Estimates, from a fitted model

ML-estimated band gap [eV]
CoGa2Se4: 1.86
SbOsS0.3Se0.7: 0.76
As0.86Ce4GaS9Sb0.14: 2.05
CdAsAlTe: 1.88
Hg0.99Mn0.01Ga2Se4: 1.93
LuAlPbSeCl8: 3.74
CsAgSnSe3: 1.65
Rb4CuY2Cl12: 3.02